# Machine-learning estimates for materials that may not exist

Task: estimate the ML-DFT-r2SCAN result for ZrIrCu4 (F-43m).
Answer: electronic density of states at the Fermi level N(EF) 0.82 per eV per atom